These calculated values have been blurred a little, so none is exact.

With the approximate DFT-HSE06 functional, the segregation energy (from the interior of Si) for interstitial H at the Si0.75Ge0.25/Si(110) interface (1.19×10¹⁴ atoms/cm²) (remark: the alloy is an ordered stand-in) works out to -0.02 eV.
We report the approximate DFT-r2SCAN migration barrier (within the (0 0 1) plane) for argon interstitial migration in trigonal La2O3 (P-3m1, hexagonal, neutral) as 1.0 eV.
Approximate r2SCAN with HSE06 band edges puts the hole barrier for crystalline VN/a-ZrO2 (remark: a learned potential made the glass; doubtful) at 3.89 eV.
Property: hole barrier from the first layer into the second; system: AlAs0.9375P0.0625/GaAs (substrate: GaAs(110)); approximate HSE06+SOC value: about -0.66 eV.
In the case of GaAs0.3125P0.6875/GaAs (substrate: GaAs(001)), the hole barrier from the first layer into the second from approximate HSE06+SOC is about -0.38 eV.
Approximate DFT-HSE06 energy relative to the main interface site (in place of Ga, in the first atomic layer of GaN) for Sn in place of Ga or In at the interface of In0.25Ga0.75N on GaN(0001) (2.85×10¹⁴ per cm²): about 0.04 eV.
This section concerns Va_Ir-mediated Ta_Ir diffusion in cubic Ir (Fm-3m, fcc), whose activation energy of diffusion in approximate DFT-r2SCAN is 4.36 eV.
